Neural-network predictions for possibly hypothetical materials (not simulated directly).

Within ML-r2SCAN+rVV10, C38H38O2 (P-1, triclinic) is found to have an electron effective mass of 6.2 m_e.
Within ML-r2SCAN, BiHfO6Sb (P-31c, trigonal) is found to have an electron effective mass of 0.52 m_e.
Within ML-r2SCAN, CsF7Lu2 (Cmmm, orthorhombic) is found to have an electron effective mass of 0.55 m_e.
C13H8ZnF3N2Se (C2/m, monoclinic) was studied in ML-r2SCAN+rVV10, where its electron effective mass equals 5.0 m_e.
Within ML-r2SCAN, YAgGe2S6 (C2/c) is found to have an electron effective mass of 0.83 m_e.
ClH8NO2Si6 (P-1, triclinic) was studied in ML-r2SCAN+rVV10, where its electron effective mass equals 2.32 m_e.
NiSi64 (P-43m, cubic) was studied in ML-r2SCAN, where its electron effective mass equals 0.38 m_e.
NiCr2O7 (P21) was studied in ML-r2SCAN, where its electron effective mass equals 8.2 m_e.
Within ML-r2SCAN+rVV10, Tl2Nb3Br9 (C2/m) is found to have an electron effective mass of 8.2 m_e.
InLaO3 (Imma, orthorhombic) was studied in ML-r2SCAN, where its electron effective mass equals 0.41 m_e.
Within ML-r2SCAN, AlHLiO5P (P-1, triclinic) is found to have an electron effective mass of 0.51 m_e.
NaO5PTi (P2_1/c, monoclinic) was studied in ML-r2SCAN, where its electron effective mass equals 4.3 m_e.
Within ML-r2SCAN, AgGeO4 (C2/c, monoclinic) is found to have an electron effective mass of 4.5 m_e.
C6H6N4O3Pb (P-1) was studied in ML-r2SCAN+rVV10, where its electron effective mass equals 4.4 m_e.
Cs2ZnMnF6 (Fm-3m) was studied in ML-r2SCAN+U, where its electron effective mass equals 0.46 m_e.
Within ML-r2SCAN+U+rVV10, Br2Cl6Tl (C2/m, monoclinic) is found to have an electron effective mass of 3.7 m_e.
Ca3N5SiV (Cc, monoclinic) was studied in ML-r2SCAN, where its electron effective mass equals 2.51 m_e.
Within ML-r2SCAN, Cu2ZnSnS4 (Pmn21) is found to have an electron effective mass of 0.141 m_e.
ordered SnSe1.75S0.25 (C2/m, monoclinic) was studied in ML-r2SCAN+rVV10, where its electron effective mass equals 0.33 m_e.
AgK3Se2 (R-3c, rhombohedral) was studied in ML-r2SCAN+rVV10, where its electron effective mass equals 0.40 m_e.
CaMg2AsN (P4/mmm) was studied in ML-r2SCAN, without spin-orbit coupling, over all directions, where its electron effective mass equals 0.190 m_e.
Within ML-r2SCAN, CsGaMgS3 (Cmcm, orthorhombic) is found to have an electron effective mass of 0.37 m_e.
C2Ca5Cl10Fr (P2_1/c, monoclinic) was studied in ML-r2SCAN+rVV10, where its electron effective mass equals 10.2 m_e.
Cl2P4Te3 (P-1, triclinic) was studied in ML-r2SCAN+rVV10, where its electron effective mass equals 1.07 m_e.